Estimates for ideal, clean interfaces

Q: What does ML-predicted r2SCAN+rVV10 give for Pm-3m KZnF3(100) on Pnnm CaCl2(010)?
A: The interface separation energy is 0.83 J/m2.